{"compound": "orthorhombic BaIn6", "space_group": "Cmc21, No. 36", "method": "ML-DFT (r2SCAN)", "bulk over shear modulus": 2.37}
{"compound": "monoclinic Ba3Sn9Se4S8", "space_group": "Cm, No. 8", "method": "ML-r2SCAN+rVV10 shifted to the HSE06 gap", "refractive index at 589 nm": 4.00}